ML-r²SCAN+rVV10 with HSE06 band edges predicts that bismuth(0001) on a spinel-type zinc aluminate (001) substrate has an n-type SBH of 2.68 eV.